# Machine-learning estimates for real and hypothetical materials

ML-r²SCAN run on fcc Pd, dilute solid solution of zirconium finished: solution energy E_sol (elemental solute reference) = -3.67 eV
ML-r2SCAN+D3 run on Ga₁₅Si₁₉Sb₁₇Te₄₉ glass (at.%) (remark: a learned potential made the glass) finished: estimated E_gap (excl. tail states) = 1.20 eV
ML-r²SCAN run on InRe/amorphous hafnium oxide stack (remark: a learned potential made the glass; this method failed a lab check) finished: effective work function = 4.02 eV
ML-r2SCAN+rVV10 on a learned potential's paths run on ScHS (#198), sulfur vacancy migration, ion charge: -2, path: the easiest finished: migration barrier Em = 1.79 eV
ML-HSE run on RbGaCr₂O₈ (#12), hydrogen interstitial defect (Hᵢ) (remark: further charges may be stable) finished: (0/+) donor level above the valence band = 1.96 eV
ML-HSE run on Ag₂MgSiTe₄ (#121), aluminum dopant on a silicon site (Al_Si) (remark: further charges may be stable) finished: (-/0) acceptor level above the valence band = 0.06 eV
ML-HSE run on TiFeRhAl (F-43m), (110) surface, from the bulk band edges finished: ionization potential = 4.62 eV
ML-HSE run on Li7Ba2NiRh4 (Imm2) finished: estimated bandgap energy = 0.00 eV
ML-HSE06 with spin–orbit coupling run on In₀.₈₇₅Ga₀.₁₂₅P/In₀.₇₅Al₀.₂₅P on InP(110) (remark: this method failed a lab check) finished: band offset VBM(In₀.₈₇₅Ga₀.₁₂₅P) − VBM(In₀.₇₅Al₀.₂₅P) = 0.09 eV
ML-r²SCAN run on crystalline Zr₃YC₄/amorphous hafnium silicate stack, with 7 interfacial O atoms per nm² (remark: a learned potential made the glass) finished: rigid work of separation = 1.48 J/m^2
ML-r2SCAN+U run on BeWO₄ (#13), (100) slab finished: ionization potential = 7.96 eV
ML-HSE run on Be₆Cd₂In₆HgI₁₈ (#11) finished: estimated bandgap energy = 2.36 eV